# Values estimated by a neural network for possibly hypothetical materials (not calculations)

With ML-HSE06, we obtain for Al-site W in rhombohedral AlF3 (#167) (remark: further charges may be stable) an E(+/0) - E_VBM of 5.72 eV.
Calculations on La13Mg3 (Amm2) with ML-r2SCAN yield an estimated band gap E_g of 0.00 eV.
With ML-r2SCAN, we obtain for hexagonal BaGe3O4 (#190) a high-frequency dielectric constant of 4.78.
Calculations on the monoclinic Ag2Ge3Te4(001) surface (#12) with ML-r2SCAN yield a ΔE_ads(H2O) at the r²SCAN level of -0.30 eV.
With ML-r²SCAN+rVV10, we obtain for melt-quenched amorphous Te0.79As0.11Ge0.1 (remark: a learned potential made the glass) a dens. of 5.50 g/cm^3.
Calculations on monoclinic Ga2PdTe5Zn (#11) with ML-r²SCAN+rVV10 yield an estimated band gap E_g of 0.00 eV.
With ML-r²SCAN+rVV10 with HSE06 band edges, we obtain for Al3Sc(111) on fluorite-type PbF2(111) an electron Schottky barrier of 1.86 eV.
With ML-r²SCAN+rVV10, we obtain for monolayer ZrS2 on RuAl(110) an unrelaxed W_sep of 1.99 J/m^2.
Calculations on CsUTaS6 (P312) with ML-r2SCAN (remark: without LO-TO splitting) yield a top zone-centre optical mode of 380 1/cm.
Calculations on monoclinic F16Ga3LiRb2Sn2 (#4) (temperature: 300) with ML-r2SCAN yield an isotopically pure average lattice thermal conductivity at 300 K (r2SCAN, BTE) of 0.69 W/(m K).
With ML-r2SCAN, we obtain for melt-quenched amorphous Se0.59As0.26S0.11Ge0.04 (remark: a learned potential made the glass) a static k value of 9.6.
Calculations on the tetragonal CoSn2(101)/hexagonal BaAgP(0001) interface with ML-r²SCAN+rVV10 with HSE06 band edges (remark: this method failed a lab check) yield an electron Schottky barrier of 0.94 eV.
With ML-r²SCAN with HSE06's shift, we obtain for melt-quenched amorphous Se0.7Ge0.17Sb0.13 (remark: a learned potential made the glass; this method failed a lab check) an estimated Tauc gap energy E_T of 1.63 eV.
With ML-r²SCAN, quasi-harmonic to first order, we obtain for monoclinic Co3Ni13P6W7 (#12) a direction-averaged linear expansion coefficient α_L(300 K) computed with the r2SCAN functional of 8.5 ppm/K.
With ML-r2SCAN, we obtain for tetragonal B2Ta2W (#127) an elastic shear modulus of 223 GPa.
Calculations on tetragonal CuAlS2(101) with a cubic MgRh2O4(111) overlayer with ML-r²SCAN+rVV10 with HSE06 band edges yield a hole barrier from MgRh2O4 into CuAlS2 of -0.59 eV.
With ML-r²SCAN+rVV10, we obtain for orthorhombic CsS(011) grown on rhombohedral Bi2GeTe4(0001) (remark: this method failed a lab check) a work of separation per unit area of 0.21 J/m^2.
With ML-r2SCAN, we obtain for the rhombohedral C4Si3Ti(11-23) surface (#160) (from the bulk band edges) an ionization potential of 5.32 eV.
With ML-HSE06, we obtain for monoclinic O5TeZn2 (#15) a formation energy of -1.24 eV/atom.
With ML-HSE06, we obtain for the trigonal Al12O27Si4Sr(10-10) surface (#147) (from the bulk band edges) an ionization potential of 8.77 eV.
Calculations on crystalline WZrC2 on amorphous Al2O3 with ML-r2SCAN (remark: a learned potential made the glass; this method failed a lab check) yield an effective gate work function φ_m,eff of 3.86 eV.
With ML-HSE06 with spin–orbit coupling, we obtain for the Ga0.6875In0.3125As/InP0.375As0.625 heterojunction on In0.5625Al0.4375As(001) (remark: this method failed a lab check) an electron barrier from In0.3125Ga0.6875As into InAs0.625P0.375 of 0.00 eV.
Calculations on orthorhombic CuGaSeTe (#24) with ML-r²SCAN+rVV10 yield an isotopically pure average lattice thermal conductivity at 300 K (r2SCAN, BTE) of 7.6 W/(m K).
Calculations on TiAl(101) on β-YF3-type YF3(010) with ML-r²SCAN+rVV10 (remark: this method failed a lab check) yield an interface separation energy of 0.55 J/m^2.
With ML-HSE06, we obtain for O-site C in monoclinic OSSi (#12) (remark: further charges may be stable) an E(0/−) - E_VBM of 3.00 eV.
Calculations on melt-quenched amorphous Sb0.52Te0.29Ga0.12Se0.07 with ML-r²SCAN+rVV10 (remark: a learned potential made the glass) yield a dens. of 5.83 g/cm^3.
Calculations on a missing Mg atom in tetragonal Mg2Se4Sn (#82) (at the chemical potential limit most favorable to the defect) with ML-r²SCAN+rVV10 with HSE06 band edges (remark: further charges may be stable) yield a defect formation energy with E_F halfway between the VBM and CBM of 1.71 eV.
Calculations on melt-quenched amorphous Se0.4Ge0.33Sb0.27 with ML-r²SCAN+rVV10 (remark: a learned potential made the glass) yield a formation energy of -0.05 eV/atom.
Calculations on the interface between Zr2Pd and InGaP2(001) with ML-r²SCAN with HSE06 band edges (remark: this method failed a lab check) yield an electron Schottky barrier of 0.68 eV.
Calculations on a neutral missing Pr atom in tetragonal Ba5Pd6Pr3 (#122) (Pr-rich chemical potentials) with ML-r2SCAN yield a formation energy E_f of 1.71 eV.
Calculations on tetragonal Al2RuSc3 (#123) with ML-r2SCAN yield an elastic shear modulus of 58 GPa.
With an ML model of a learned potential, we obtain for melt-quenched amorphous Al0.62Si0.17Y0.11Sc0.1O1.58 a dens. of 3.18 g/cm^3.